Estimates, from a fitted model

Columns: ML-estimated minimum direct gap [eV]; ML-estimated melting point [K]; ML-estimated mean atomic volume [Å³ per atom]; ML-estimated band gap [eV]; ML-estimated coefficient of thermal expansion [10⁻⁶/K]
Ca₄H₆C₃O₄, 4.65 1005 11.67 4.3 15.5
PbErCuSe₃, 1.71 1277 24.0 1.3 13.2
K₃TaO₄, 5.38 1342 18.56 4.7 24.8
Cd₀.₉₇Cu₀.₀₃O, 2.09 1558 13.00 2.4 13.5
K2(N3)I, 5.10 691 24.1 4.6 39.7
GeO₀.₂Te₀.₈, 0.50 777 26.0 0.65 15.0
Zn₂Os₂O₇ (Fd-3m), 0.23 1550 10.97 0.17 4.7
CdGa₂S₂Se₂, 2.94 1298 23.9 2.9 8.3